Output of a DFT surrogate for known or invented materials

amorphous La45Al23Fe18Hf14 oxynitride with 34% N was studied in ML-r2SCAN+rVV10 (remark: a learned potential made the glass), where its Young's modulus equals 97 GPa.
Within ML-r2SCAN+rVV10, Ga₆₀In₆Se₃₄ glass (at.%) (remark: a learned potential made the glass) is found to have a Young's modulus of 57 GPa.